Sr(111) deposited on B-ended AlB2(0001) (aluminium diboride structure) by ML-r2SCAN+rVV10 (remark: this method failed a lab check) => separation work 2.67 J/m2
AgTaO3 (silver tantalate) in R-3c, #167, tungsten incorporated on the tantalum sublattice (WTa) by ML-DD-RSH-CAM (remark: further charges may be stable) => charge-state transition level (0/+) referenced to the VBM 3.17 eV
Mg-Au-Sr-Ru compound Mg2Au2SrRu5 in P4/mbm, #127 by ML-DFT-r2SCAN => estimated band gap 0.00 eV
Si0.6Be0.4S1.6 on top of Ge7Sn by ML-r2SCAN with hybrid band edges (remark: a learned potential made the glass; this method failed a lab check) => electron barrier from Ge7Sn into Si0.6Be0.4S1.6 2.89 eV
Li6Zr2O7 in C2/c, at 300 K by ML-DFT-r2SCAN => lattice thermal conductivity κ_pure of isotopically pure material 3.16 W/m-K
Na2(SO3)(SO4) in Cm, #8 by ML-DFT-r2SCAN => electron effective mass 0.61 m_e
In0.5Ga0.5As–InP0.5625Sb0.4375 heterointerface on GaAs(001) by ML-HSE06+SOC (remark: this method failed a lab check) => electron barrier from In0.5Ga0.5As into InP0.5625Sb0.4375 0.12 eV
ordered Si0.75Sn0.25 in P6_3mc, #186, Si/Sn site exchange, charge: 0 by ML-DFT-r2SCAN => site-exchange energy for two neighboring atoms -0.15 eV
ordered Sr0.5Ca0.5P in P-62m, #189, carbon incorporated on the phosphorus sublattice (CP) by ML-DFT-HSE06 (remark: further charges may be stable) => charge-state transition level (-/0) referenced to the VBM 1.01 eV
KTaO3–KTa0.75Sb0.25O3 heterointerface on CaZr0.25Hf0.75O3(001) by an ML model of a dielectric-dependent hybrid+SOC (remark: this method failed a lab check) => hole barrier from KTaO3 into KTa0.75Sb0.25O3 0.18 eV
MgAl2Ge2 (magnesium aluminum germanide) in P-3m1, #164 by ML-DFT-r2SCAN => G-modulus 35.1 GPa
CaMg2As2 (calcium magnesium arsenide) in P-3m1, #164, missing arsenic atom (VAs), under the most favorable growth conditions for the defect by ML-r2SCAN with HSE06 band edges (remark: further charges may be stable) => formation energy with the Fermi level at midgap 1.14 eV
Tl2VBrCl5 in Fddd by ML-r2SCAN+U => hole effective mass mh* 2.25 m_e
Ca3V deposited on Al2O3, with 7 O/nm² at the interface by ML-DFT-r2SCAN (remark: a learned potential made the glass) => unrelaxed Wad 2.37 J/m2
Ag2GeO3 in Cm by ML-DD-RSH-CAM with spin-orbit coupling => estimated band gap 2.39 eV
Pt-Ru-Pd compound PtRuPd in Ima2, #46, neutral missing platinum atom (VPt), Pt-rich regime by ML-DFT-r2SCAN => defect formation enthalpy ΔHf 1.63 eV
KLi2GaSiGe2 in I-4, #82 by ML-DFT-r2SCAN => total (electronic + ionic) dielectric constant 21.0
In0.1875Ga0.8125N/Mg0.375Zn0.625O on ZnO(0001) by ML-HSE06+SOC (remark: this method failed a lab check) => electron barrier from In0.1875Ga0.8125N into Mg0.375Zn0.625O 0.69 eV
Tb2NdMoO8 in P21/m, (10-2) surface by ML-r2SCAN+U (remark: 4f levels left out) => IP 6.37 eV
NiAl(110) deposited on WO3(001) (monoclinic tungsten trioxide structure) by ML-r2SCAN+rVV10 with HSE06 band edges => ΦBn 0.07 eV
La-Nb-Ni compound LaNb4Ni5 in P4/mmm, #123 by ML-DFT-r2SCAN => intraband plasma frequency 4.29 eV
Ni alloyed with Re (T = 550 K) by ML-DFT-r2SCAN => grain boundary segregation free energy -0.15 eV
amorphous hafnium titanium zirconium aluminum oxide (Hf0.66Ti0.14Zr0.14Al0.06O1.97) by ML-r2SCAN+rVV10 (remark: a learned potential made the glass) => Young's modulus E 146 GPa
YGa4N5 (yttrium gallium nitride) in Pca2_1, #29 by ML-DFT-HSE06 => estimated band gap 2.40 eV